Machine-learning estimates, not calculations

surrogate HSE06 run on 4H-SiC (P63mc), Sn on C's site next to interstitial O finished: binding energy Eb (Sn(C)^{×} + O(i)^{×} -> (Sn(C)–O(i))^{×}, isolated defects minus complex) = 0.35 eV